Formula, Space group, Method, Remark, Result
Ba2PtTiO6, Fm-3m, ML-HSE06, -, predicted bandgap 2.47 eV
"P42/mnm RuO2(100) on Fm-3m CaO(100), fit 2", -, ML-r2SCAN+rVV10 with HSE06 band edges, this method failed a lab check, E_c − E_F at the interface 4.56 eV
amorphous Si39Ta35Mg18Ti8 oxide, -, ML-r2SCAN, a learned potential made the glass, predicted gap with tail states 3.45 eV
Te impurity in HCP Co at T = 600 K, -, ML-r2SCAN, -, grain-boundary segregation free energy ΔG_seg -0.77 eV
Sr3SnTe2Se2O, "Pmma, No. 51", ML-r2SCAN, -, low-frequency dielectric constant 16.1
Cu2Pd6H, "Fm-3m, No. 225", ML-PBEsol, -, ρ(300 K) 11.6 μΩ·cm
"amorphous Si–La–O (22.4 at.% Si, 13.1 at.% La and 64.5 at.% O)", -, ML-r2SCAN, a learned potential made the glass, predicted gap with tail states 4.56 eV
stack with a mixed oxide of lithium (50%) and rubidium (50%) between amorphous SiO2 and amorphous HfO2, -, ML-r2SCAN, a learned potential made the glass; this method failed a lab check; the HfO2 is largely crystalline, V_th shift -1.609 V